Estimates, from a fitted model

For each compound: ML-estimated lattice constant a [Å]; ML-estimated polycrystalline bulk modulus [GPa]; ML-estimated Young's modulus [gigapascals]; ML-estimated formation enthalpy [eV per atom]
TmMn6GaSi5 [P6/mmm] | 5.14 150 244 -0.42
hexagonal Eu$_2$Si$_{17}$ (europium silicide) [P6$_3$/mmc, #194] | 9.8 90 135 -0.19
cubic RbMgCdGe (rubidium magnesium cadmium germanide) [F$\bar{4}$3m, #216] | 6.14 27.7 35.6 -0.23
cubic MnO$_2$F$_6$ [Ia$\bar{3}$, #206] | 7.8 13.6 21.8 -1.50
Cs2SrP4O12 [P4/nbm] | 9.6 34.2 48.6 -2.69
cubic AgSc$_{0.74}$Ge$_{1.26}$Se$_4$ [Fd$\bar{3}$m, #227] | 10.4 47.1 44.4 -0.70
trigonal FeLaKP$_6$C$_6$ [P$\bar{3}$1c, #163] | 9.7 31.0 43.3 0.03
tetragonal Sm$_2$Bi intermetallic [I4/mmm, #139] | 4.66 56 74 -0.84
Gd0.99Ga0.01VO4 [I41/amd] | 7.2 124 125 -3.16
SmCo2Al10 [I4/mmm] | 8.4 97 169 -0.40
hexagonal Nb$_{0.9}$V$_{0.1}$B$_2$ (niobium vanadium boride) [P6/mmm, #191] | 3.10 288 548 -0.75
trigonal B$_2$Cs$_2$Pd [P$\bar{3}$m1, #164] | 5.75 21.0 28.7 -0.06
trigonal BaRe$_2$O$_8$ (barium rhenium oxide) [P31m, #157] | 7.5 27.1 37.7 -2.05
cubic BaPdSi$_{0.95}$Ge$_{0.05}$ [P2$_1$3, #198] | 7.3 69 69 -0.77
cubic CsCa$_{0.99}$Tm$_{0.01}$Br$_3$ (cesium calcium thulium bromide) [Pm$\bar{3}$m, #221] | 5.95 19.0 25.1 -2.34
K3CaMnN3 [R-3] | 7.1 41.3 52 -0.50
rhombohedral LaNb$_5$N$_{12}$ (lanthanum niobium nitride) [R$\bar{3}$m, #166] | 5.50 233 316 -0.86
MnZrSi [P-62m] | 6.8 143 232 -0.74
trigonal Ca$_{0.97}$Sr$_{0.03}$Cd$_2$N$_2$ (calcium strontium cadmium nitride) [P$\bar{3}$m1, #164] | 3.79 105 145 -0.34
tetragonal Na$_5$SmW$_4$O$_{16}$ (sodium samarium tungsten oxide) [I4$_1$/a, #88] | 11.8 54 68 -2.44
cubic BaPt$_4$Sb$_{12}$ [Im$\bar{3}$, #204] | 9.9 92 95 -0.50
tetragonal BeSmAsF [P4/nmm, #129] | 3.95 82 116 -2.11
cubic YbMg intermetallic [Pm$\bar{3}$m, #221] | 3.95 28.8 41.5 -0.14
hexagonal V$_3$TlS$_2$O$_{12}$ [P6$_3$, #173] | 8.0 48.7 81 -1.95
tetragonal Y$_2$RhIn$_4$Si$_2$ (yttrium rhodium indium silicide) [I4/mmm, #139] | 4.94 86 109 -0.66
cubic Pd$_{0.3}$Nb$_{0.7}$ intermetallic [Fm$\bar{3}$m, #225] | 4.01 201 153 -0.17
hexagonal HfTiGaC (hafnium titanium gallium carbide) [P6$_3$/mmc, #194] | 3.18 158 256 -0.84
rhombohedral TiH$_2$Br$_6$O$_{18}$ [R$\bar{3}$, #148] | 10.2 21.0 35.6 -0.36
Ti2InGe [P63/mmc] | 4.65 111 143 -0.50
cubic Gd$_4$GeSb$_2$ [I$\bar{4}$3d, #220] | 9.2 64 85 -1.13
tetragonal La$_2$O$_2$Fe$_2$OTe$_2$ [I4/mmm, #139] | 4.12 71 96 -2.17
tetragonal InSi$_2$Ir$_2$ [P4/nmm, #129] | 4.08 176 185 -0.55